Surrogate-model predictions

When a complex of palladium at a silicon site and platinum at a silicon site in Si-I is calculated with surrogate HSE06, the binding energy (attraction positive) for Pd_Si(+1) + Pt_Si(+1) → Pd_Si–Pt_Si(+2) is 0.8 eV.
We ran surrogate HSE06 on C at a site normally held by O immediately neighbouring Sr on the Al sublattice in α-Al2O3 and found that its binding energy in the neutral charge state is 3.24 eV.